* monoclinic Ge2 O7 Sr1 Ti1 [C2], 300 K: ML-r²SCAN isotopically pure lattice thermal conductivity 3.4 W/(m K)
* tetragonal As11 Ce1 Mg2 Zn3 [P4$_{1}$2$_{1}$2]: ML-r²SCAN mean lattice thermal conductivity with one isotope of each element at 300 K by the Boltzmann equation in r2SCAN 2.43 W/(m K)
* orthorhombic Cu1 O4 Rb2 V1 [Cmc2$_{1}$]: ML-r²SCAN mean lattice thermal conductivity with one isotope of each element at 300 K by the Boltzmann equation in r2SCAN 0.94 W/(m K)
* orthorhombic Cl1 Sc1 Se1 [Pnma], 300 K: ML-r2SCAN+rVV10 isotopically pure lattice thermal conductivity 4.4 W/(m K)
* Zn21Cd4Hg7Te29S3 [I-42m]: ML-r2SCAN+rVV10 mean lattice thermal conductivity with one isotope of each element at 300 K by the Boltzmann equation in r2SCAN 1.42 W/(m K)
* monoclinic ordered Ba$_{0.5}$Ca$_{0.5}$HPO$_{4}$ [P2$_{1}$/c], 300 K: ML-r²SCAN isotopically pure lattice thermal conductivity 1.44 W/(m K)
* triclinic Al1 N11 Na4 O1 Si7 [P1], 300 K: ML-r²SCAN isotopically pure lattice thermal conductivity 17.1 W/(m K)
* Ba7UTe11Se [P21], at 300 K: ML-r2SCAN+rVV10 isotopically pure lattice thermal conductivity 0.60 W/(m K)
* hexagonal Cd1 Ce3 Ga1 S7 [P6$_{3}$], 300 K: ML-r²SCAN isotopically pure lattice thermal conductivity 1.37 W/(m K)
* Li3Ca11InP16 [Pnma], temperature: 300: ML-r²SCAN mean lattice thermal conductivity with one isotope of each element at 300 K by the Boltzmann equation in r2SCAN 2.50 W/(m K)
* orthorhombic Ag2 N4 O4 Si3 Zn3 [P222$_{1}$], temperature: 300: ML-r²SCAN mean lattice thermal conductivity with one isotope of each element at 300 K by the Boltzmann equation in r2SCAN 5.1 W/(m K)
* cubic ordered Mg$_{0.75}$Zn$_{0.25}$S [P$\bar{4}$3m], 300 K: ML-r²SCAN isotopically pure lattice thermal conductivity 19.1 W/(m K)
* N2O5 [I-42d], at 300 K: ML-r2SCAN+rVV10 isotopically pure lattice thermal conductivity 1.75 W/(m K)
* monoclinic La3 N1 O1 S2 [C2/m], 300 K: ML-r²SCAN isotopically pure lattice thermal conductivity 4.4 W/(m K)
* rhombohedral Ac3 S6 Sc1 [R$\bar{3}$], 300 K: ML-r2SCAN+rVV10 isotopically pure lattice thermal conductivity 2.95 W/(m K)
* CsGdCdTe3 [Cmcm], at 300 K: ML-r2SCAN+rVV10 isotopically pure lattice thermal conductivity 1.00 W/(m K)